# Learned estimates of DFT results for real and hypothetical materials

We ran ML-r2SCAN on the (100) surface of CoSnSi2 (P2/c) and found that its work function is 4.5 eV.
We ran ML-r2SCAN on a (001)-oriented tetragonal niobium ruthenium antimonide Nb$_5$RuSb$_2$ surface (I4/mcm, #140) and found that its work function is 3.8 eV.
When a (001)-oriented orthorhombic As$_2$In$_3$PY$_9$ surface (Pmm2, #25) is calculated with ML-r2SCAN+rVV10, the work function is 3.1 eV.
When a (111)-oriented CrB-type PtZr surface is calculated with ML-r2SCAN, the work function is 4.0 eV.